The ML-estimated indentation hardness of C1 La2 is 2.2 gigapascals. Similarly, the ML-estimated bandgap of Ni0.9Zn0.1F2 is 5.43 eV.